Every entry in this file is a machine-learned estimate of what the listed functional would return, not a calculated or measured result. Some random noise has been added.

Q: What is the ML-predicted r2SCAN meta-GGA interface segregation energy (lowest-energy interface site minus semiconductor bulk site) for the Cu/Si (001) interface with carbon substituting for Si (remark: an idealized interface)? A: -0.35 eV.
Note on the Br_O-Al_i complex in alpha-quartz silica (P3_221): binding energy (> 0 is attractive) for neutral defects with ML-predicted HSE06 hybrid DFT is -0.4 eV.
The relaxed work of separation for the V (110)/rhombohedral oxyfluoride-type YOF (0001) stack with 12.1 atoms/nm² of fluorine between the layers (remark: this method failed a lab check: a work of adhesion's change between two substrates), according to ML-predicted r²SCAN+rVV10, is 0.3 J m⁻².
Method: ML-predicted HSE06 hybrid DFT; property: capture energy (drop in energy on adding one neutral interstitial to the neutral cluster); structure: the defect in α-Ge made by adding copper at an interstitial site to a vacancy whose nearest neighbours include four Te; value: about 1.5 eV.
We consider Nb-terminated aluminium diboride-type NbB2 (0001) covered first with an amount of aluminum equivalent to 0.90 ML and then with Li (110) (remark: not checked against measurements), for which the ML-predicted r2SCAN meta-GGA separation energy per unit area (after relaxation, impurity kept on the side that minimizes the energy) is 1.9 J m⁻².
ML-predicted HSE06 hybrid DFT predicts the binding energy (positive if they attract) (between neutral defects) for a pair made of a Co interstitial defect and a substitutional Cd impurity (Co$_\text{i}$–Cd$_\text{Si}$) in diamond cubic Si (Fd-3m, No. 227) to be 1.6 eV.
What does ML-predicted HSE06 hybrid DFT give for the E_bind (neutral pair from neutral constituents, positive means attraction) of the As_O–Cr_Si complex in alpha-quartz SiO2 (P3221)? 2.3 eV.
The interfacial dopant segregation energy for a single carbon interstitial in the interfacial region of V3Ge/SiGe (001) (remark: an idealized interface), according to ML-predicted r2SCAN meta-GGA, is -3.0 eV.
With ML-predicted HSE06 hybrid DFT, the binding energy of the complex (energy released on pairing) for neutral defects for a nearest-neighbor C$_{\mathrm{i}}$–Te$_{\mathrm{O}}$ pair in monoclinic HfO$_{2}$ (P2$_{1}$/c) is about 0.0 eV.
